Compound, Symmetry, Method, F_vib(200 K) [meV atom⁻¹]
Li4CaIn2GeTe4S4, P-42m, ML-r2SCAN, 8.8